Task: estimate the ML-r2SCAN+rVV10 result for cubic SiC2N4(100) on an anti-ThCr2Si2-type La2BiO2(103) substrate.
Answer: shortest distance across the interface 1.73 Å

Task: estimate the ML-DFT (r2SCAN) result for La7Y2In2Ag4 in P4/mmm.
Answer: imaginary part of the interband dielectric function at 1.5 eV 23.4